Estimates for ideal, clean interfaces

{"formula": "P63/mmc Cd(10-11) on Immm RbO(011)", "xc": "surrogate r2SCAN+rVV10", "remark": "this method failed a lab check: work of separation", "W_sep [J/m²]": 0.43}
{"formula": "Ca2SnO4(010) covered by CdSnP2(101)", "xc": "surrogate r2SCAN+rVV10", "W_sep [J/m²]": 1.19}
{"formula": "LaMg3(100) covered by LaRh2(110)", "xc": "surrogate r2SCAN+rVV10", "W_sep [J/m²]": 2.88}
{"formula": "AlP(110) covered by NiSb(10-10)", "xc": "surrogate r2SCAN+rVV10", "remark": "this method failed a lab check: work of separation", "W_sep [J/m²]": 0.84}